Estimated by a model fitted to DFT

* orthorhombic BaSi2O5(100) on a cubic NaCl(100) substrate: ML-r²SCAN+rVV10 work of separation 0.27 J/m²
* Ga(010)/PbF2(110) interface: ML-r²SCAN+rVV10 (remark: this method failed a lab check: a work of adhesion's change between two substrates) work of separation 0.55 J/m²
* orthorhombic MgB4(001) on a tetragonal KInTe2(110) substrate: ML-r²SCAN+rVV10 work of separation 1.11 J/m²
* I4/mcm Nb5Si3(100) on P63/mmc Pt2B(0001): ML-r²SCAN+rVV10 work of separation 4.33 J/m²
* cubic Pt(100) on an orthorhombic CsCuO(010) substrate: ML-r²SCAN+rVV10 (remark: this method failed a lab check: work of separation) work of separation 0.86 J/m²
* Pm-3m TiRu(110) on Imm2 Cu2GeTe3(121): ML-r²SCAN+rVV10 work of separation 2.49 J/m²
* tetragonal Ta2Ni(101) on a rhombohedral NaLuS2(10-14) substrate: ML-r²SCAN+rVV10 (remark: this method failed a lab check: work of separation) work of separation 1.62 J/m²
* tetragonal TiAl3(101) on a rhombohedral Al2O3(01-12) substrate: ML-r²SCAN+rVV10 (remark: this method failed a lab check: work of separation) work of separation 1.63 J/m²
* hexagonal LaZn5(10-10) on a cubic ThN(100) substrate: ML-r²SCAN+rVV10 work of separation 1.88 J/m²
* cubic Co2FeAl(111) on an orthorhombic Zr2Se(100) substrate: ML-r²SCAN+rVV10 work of separation 3.01 J/m²
* hexagonal Nb3Se4(10-10) on a hexagonal Cr2AlC(0001) substrate: ML-r²SCAN+rVV10 work of separation 2.12 J/m²
* Na(110)/MgWO4(010) interface: ML-r²SCAN+rVV10 (remark: this method failed a lab check: a work of adhesion's change between two substrates) work of separation 0.56 J/m²
* hexagonal ThIr5(11-21) on a hexagonal MgB2(0001) substrate: ML-r²SCAN+rVV10 work of separation 4.92 J/m²
* rhombohedral Sr2NI(10-11) on a tetragonal PtS(110) substrate: ML-r²SCAN+rVV10 work of separation 1.24 J/m²
* tetragonal V3B2(100) on a cubic Au(110) substrate: ML-r²SCAN+rVV10 work of separation 3.7 J/m²
* hexagonal BaAg5(0001) on a hexagonal BaAgSb(0001) substrate: ML-r²SCAN+rVV10 (remark: this method failed a lab check: work of separation) work of separation 0.84 J/m²